Values estimated by a neural network for materials that may not exist:

formula; symmetry; functional; resistivity times mean free path along worst axis [×10⁻¹⁶ Ω m²]
barium aluminum nitride (Ba7Al3N2); Cmmm, #65; ML-DFT-r2SCAN; 72
TiNi48Mo3Rh12 intermetallic; P-42m, #111; ML-DFT-r2SCAN; 21.6
PdGeNi3; Cmcm, #63; ML-DFT-r2SCAN; 14.7
Ca8PdAu4; R-3m; ML-DFT-r2SCAN; 31.6
Sc3Al5 intermetallic; Cmcm, #63; ML-DFT-r2SCAN; 22.7
Sn2V2Al2Ti9C6N3; R3m, #160; ML-DFT-r2SCAN; 95
Y2HfCu intermetallic; Amm2, #38; ML-DFT-r2SCAN; 37.4
Ti12MnAl2Ga2Pd2; P4/nmm; ML-DFT-r2SCAN; 61
barium zinc germanide (BaZn3Ge2); C2/m, #12; ML-DFT-r2SCAN; 67
ScAl2Ga3 intermetallic; Cmcm, #63; ML-DFT-r2SCAN; 15.5
Hf4Bi2AsSb; P-3m1; ML-DFT-r2SCAN; 54
Zr6CuSn; P-1; ML-DFT-r2SCAN; 26.6
LaNb2AlHg3Ge4; P4mm; ML-r²SCAN+rVV10; 75
Ti5B2P2; Cmm2, #35; ML-DFT-r2SCAN; 29.6
La3Ta2C6; I4/mmm; ML-DFT-r2SCAN; 71
ScPdRuGa intermetallic; Pmmm, #47; ML-DFT-r2SCAN; 37.7
yttrium manganese phosphide (YMn4P2); Pnnm, #58; ML-DFT-r2SCAN; 57
Al5Ir2 intermetallic; I4/mmm, #139; ML-DFT-r2SCAN; 38.9
Ti4IrCu intermetallic; P4/mmm, #123; ML-DFT-r2SCAN; 39.2
LiCaLa6Zn13 intermetallic; Cm, #8; ML-DFT-r2SCAN; 38.8
NiRh5Ir6 intermetallic; Immm, #71; ML-DFT-r2SCAN; 7.7
MnGa8FeCo7Cu; Pmm2; ML-DFT-r2SCAN; 43.9
Zr2VZn2Pt4Au9; P4/mmm; ML-DFT-r2SCAN; 38.6
Al4AsTe3; Cmmm, #65; ML-DFT-r2SCAN; 39.0